| Crystal | Method | Remark | Result |
|---|---|---|---|
| Al0.5Ga0.5P/In0.4375Al0.5625As0.25P0.75 on GaAs0.5625P0.4375(001) | ML-HSE06 with spin–orbit coupling | this method failed a lab check | valence band offset (Al₀.₅Ga₀.₅P relative to In₀.₄₃₇₅Al₀.₅₆₂₅As₀.₂₅P₀.₇₅) -0.15 eV |
| InGaAs (In fraction 0.1875)/Al₀.₆₂₅Ga₀.₃₇₅As₀.₈₁₂₅P₀.₁₈₇₅ interface, pseudomorphic on GaAs(001) | ML-HSE06 with spin–orbit coupling | this method failed a lab check | valence band offset (In₀.₁₈₇₅Ga₀.₈₁₂₅As relative to Al₀.₆₂₅Ga₀.₃₇₅As₀.₈₁₂₅P₀.₁₈₇₅) 0.50 eV |
| In0.1875Ga0.8125Sb/In0.625Ga0.375As on GaSb(001) | ML-HSE06 with spin–orbit coupling | this method failed a lab check | valence band offset (In₀.₁₈₇₅Ga₀.₈₁₂₅Sb relative to In₀.₆₂₅Ga₀.₃₇₅As) 0.50 eV |
| SiGe (Ge fraction 0.25)/SiSn (Sn fraction 0.09375) interface, pseudomorphic on Si(110) | ML-HSE06 with spin–orbit coupling | this method failed a lab check | valence band offset (Si₀.₇₅Ge₀.₂₅ relative to Si₀.₉₀₆₂₅Sn₀.₀₉₃₇₅) -0.15 eV |
| Al0.25Ga0.75As0.75P0.25/Al0.75Ga0.25As on GaAs(001) | ML-HSE06 with spin–orbit coupling | this method failed a lab check | valence band offset (Al₀.₂₅Ga₀.₇₅As₀.₇₅P₀.₂₅ relative to Al₀.₇₅Ga₀.₂₅As) 0.22 eV |
| Si₀.₁₈₇₅Ge₀.₆₈₇₅Sn₀.₁₂₅/SiGe (Ge fraction 0.6875) interface, pseudomorphic on Ge(110) | ML-HSE06 with spin–orbit coupling | this method failed a lab check | valence band offset (Si₀.₁₈₇₅Ge₀.₆₈₇₅Sn₀.₁₂₅ relative to Si₀.₃₁₂₅Ge₀.₆₈₇₅) 0.29 eV |
| GaAs/SiGe (Ge fraction 0.0625) interface, pseudomorphic on In₀.₃₁₂₅Ga₀.₆₈₇₅P(001) | ML-HSE06 with spin–orbit coupling | this method failed a lab check | valence band offset (GaAs relative to Si₀.₉₃₇₅Ge₀.₀₆₂₅) 0.20 eV |
| AlP/In₀.₂₅Ga₀.₇₅As₀.₂₅P₀.₇₅ interface, pseudomorphic on GaAs(110) | ML-HSE06 with spin–orbit coupling | this method failed a lab check | valence band offset (AlP relative to In₀.₂₅Ga₀.₇₅As₀.₂₅P₀.₇₅) -0.62 eV |
| AlGaAs (Al fraction 0.875)/AlGaSb (Al fraction 0.25) interface, pseudomorphic on InAs(001) | ML-HSE06 with spin–orbit coupling | this method failed a lab check | valence band offset (Al₀.₈₇₅Ga₀.₁₂₅As relative to Al₀.₂₅Ga₀.₇₅Sb) -0.70 eV |
| In₀.₇₅Ga₀.₂₅As₀.₉₃₇₅P₀.₀₆₂₅/Hg₀.₃₁₂₅Cd₀.₆₈₇₅S₀.₃₇₅Se₀.₆₂₅ interface, pseudomorphic on GaSb(001) | ML-HSE06 with spin–orbit coupling | this method failed a lab check | valence band offset (In₀.₇₅Ga₀.₂₅As₀.₉₃₇₅P₀.₀₆₂₅ relative to Hg₀.₃₁₂₅Cd₀.₆₈₇₅S₀.₃₇₅Se₀.₆₂₅) 0.68 eV |
| Si₀.₇₈₁₂₅Ge₀.₀₉₃₇₅Sn₀.₁₂₅/SiGe (Ge fraction 0.84375) interface, pseudomorphic on Ge₀.₉Sn₀.₁(001) | ML-HSE06 with spin–orbit coupling | this method failed a lab check | valence band offset (Si₀.₇₈₁₂₅Ge₀.₀₉₃₇₅Sn₀.₁₂₅ relative to Si₀.₁₅₆₂₅Ge₀.₈₄₃₇₅) -0.28 eV |
| In0.5Ga0.5As/In0.0625Al0.8125Ga0.125As0.1875Sb0.8125 on Al0.5625Ga0.4375Sb(001) | ML-HSE06 with spin–orbit coupling | this method failed a lab check | valence band offset (In₀.₅Ga₀.₅As relative to In₀.₀₆₂₅Al₀.₈₁₂₅Ga₀.₁₂₅As₀.₁₈₇₅Sb₀.₈₁₂₅) 0.02 eV |
| Mg0.125Cd0.1875Zn0.6875O/In0.375Al0.5Ga0.125N on GaN(10−10) | ML-HSE06 with spin–orbit coupling | this method failed a lab check | valence band offset (Mg₀.₁₂₅Cd₀.₁₈₇₅Zn₀.₆₈₇₅O relative to In₀.₃₇₅Al₀.₅Ga₀.₁₂₅N) -0.06 eV |
| Al0.875Ga0.125As0.75Sb0.25/Hg0.25Zn0.25Cd0.0625Mg0.4375Se on InP(001) | ML-HSE06 with spin–orbit coupling | this method failed a lab check | valence band offset (Al₀.₈₇₅Ga₀.₁₂₅As₀.₇₅Sb₀.₂₅ relative to Hg₀.₂₅Zn₀.₂₅Cd₀.₀₆₂₅Mg₀.₄₃₇₅Se) 0.97 eV |
| In₀.₆₈₇₅Al₀.₃₁₂₅As₀.₁₈₇₅P₀.₈₁₂₅/CdS interface, pseudomorphic on InP(001) | ML-HSE06 with spin–orbit coupling | this method failed a lab check | valence band offset (In₀.₆₈₇₅Al₀.₃₁₂₅As₀.₁₈₇₅P₀.₈₁₂₅ relative to CdS) 0.92 eV |
| InGaAs (In fraction 0.1875)/InGaP (In fraction 0.4375) interface, pseudomorphic on InP(001) | ML-HSE06 with spin–orbit coupling | this method failed a lab check | valence band offset (In₀.₁₈₇₅Ga₀.₈₁₂₅As relative to In₀.₄₃₇₅Ga₀.₅₆₂₅P) 0.33 eV |